Neural-network predictions for materials that may not exist (not simulated directly)

Calculations on PtCoO2 on AlGaN2(10-10) with ML-r2SCAN with HSE06 band edges (remark: this method failed a lab check) yield an electron injection barrier of 2.38 eV. Calculations on the BaSnxTi1−xO3 (x = 0.75)/LaxBi1−xScO3 (x = 0.5) heterojunction on a (001) YInO3 substrate with an ML model of a dielectric-dependent hybrid+SOC (remark: this method failed a lab check) yield a conduction-band edge of La0.5Bi0.5ScO3 above that of BaSn0.75Ti0.25O3 of 0.55 eV. Calculations on Y2Zn4Co3PdPt11W3 [P-3m1] with ML-DFT-r2SCAN yield a Drude plasma energy ħΩ_p of 2.77 eV. Calculations on a-Al0.42Si0.33B0.25OxNy (N/(N+O) = 0.05) with ML-r2SCAN+rVV10 (remark: a learned potential made the glass) yield a ΔEf of -2.82 eV per atom.